Compound & Theory & Remark & Hole barrier from the first layer into the second [eV] \\
\hline
SrZr$_x$Sn$_{1-x}$O$_3$ (x = 0.75)/BaSn$_x$Ge$_{1-x}$O$_3$ (x = 0.75) heterojunction, strained to BaSn$_{0.75}$Ge$_{0.25}$O$_3$ (001) & an ML model of a dielectric-dependent hybrid+SOC & this method failed a lab check & -0.20 \\